Please note that all values here are machine-learned estimates of the indicated method's results, not actual calculations or measurements. Some random noise has been added.

Going by surrogate r2SCAN, the segregation energy (dopant energy at the best interface site minus that inside the semiconductor) for one Cr atom in an interstitial position at the interface of SiGe(001) with an overlayer of ScPt (remark: an idealized interface) should be -1.9 eV.
In the surrogate HSE06 description of a single Sn atom replacing Si and a single Br atom replacing Ge in adjacent positions in the SiGe, ordered as zinc blende (the real alloy is random) lattice, the binding energy (drop in energy from two distant neutral defects to one neutral pair) is about 0.87 eV.
With surrogate HSE06, the pair binding energy (neutral charge states, negative if unbound) for SiGe, ordered as zinc blende (the real alloy is random) with the Cu_i defect sitting right next to Nb on the Ge sublattice is 1.2 eV.
The entry for the nearest-neighbour configuration of Co occupying one B site and one Au atom in an interstitial position in bulk hexagonal BN records the surrogate HSE06 binding energy (drop in energy from two distant neutral defects to one neutral pair) as 2.1 eV.
Our surrogate HSE06 estimate of the binding energy for the first-neighbour pair formed by Nb substituting for Ge and the B_Ge substitutional defect in SiGe, ordered as zinc blende (the real alloy is random) (remark: all defects neutral) is 1.4 eV.
For a system consisting of Be at a site normally held by Si in the first coordination shell of a single Li atom replacing Si in Si (Fd-3m), the surrogate HSE06 pair binding energy (neutral charge states, negative if unbound) is 1.9 eV.
In the case of the nearest-neighbour configuration of Co at an interstitial site and an empty O lattice site in HfSiO4, the neutral-state binding energy from surrogate HSE06 is about 4.07 eV.
The entry for the defect in silicon made by adding an extra Zn atom between lattice sites to a vacancy decorated with three Al on adjacent substitutional sites (remark: all defects neutral) records the surrogate HSE06 stepwise interstitial binding energy as about 2.6 eV.
The short answer is that the surrogate HSE06 complex binding energy (sum of the two neutral formation energies minus that of the neutral pair) for the 1NN complex of Na at an interstitial site with an extra Nb atom between lattice sites in quartz-type GeO2 is 1.26 eV.
Next is an interstitial Sc atom immediately neighbouring a single O vacancy in hexagonal La2O3, where surrogate HSE06 puts the neutral binding energy (referenced to the two isolated neutral defects, positive if pairing is favoured) at 1.8 eV.
At the surrogate r2SCAN level, the segregation energy (minimum dopant energy over interface sites minus its energy within the semiconductor) for Co at an interstitial site located at the Si(111)/Gd5Si3 boundary (remark: an idealized interface) is -2.33 eV.
Note on a layer of Pt(111) on a substrate of ReO3(110) (rhenium trioxide structure) with O at 1.9 atoms per nm² sandwiched between them (remark: this method has passed no lab check, and failed one on pairs that react): relaxed work of adhesion with surrogate r2SCAN+rVV10 is 0.33 J/m².
